Estimated by a model fitted to DFT

Q: What does ML-HSE06 give for Mn on the Hf sublattice in the first coordination shell of the C-on-O substitution in monoclinic HfO2 [P21/c] (remark: shallow levels aren't counted)?
A: The transition level above valence band (+5/+4) is 1.84 eV.